Within ML-r2SCAN+rVV10 with HSE06 band edges, single-layer ZrS$_2$ contacted by ZrC(100) (remark: this method failed a lab check) is found to have a φ$_{Bn}$ of 0.27 eV. Within ML-r2SCAN, a neutral missing O atom in Ti$_3$SnO [Cmmm, #65] (μ_O at the O-rich limit) is found to have an E$_f$ of 5.64 eV.